Q: What does ML-r2SCAN meta-GGA give for Zn₃NiTi₂O₉ (P3c1)?
A: The shear modulus G is 84 GPa.

Q: What does ML-r²SCAN+rVV10 give for Sn(SeO₄)₂ (stannic selenate) (C2/c)?
A: The shear modulus G is 15.5 GPa.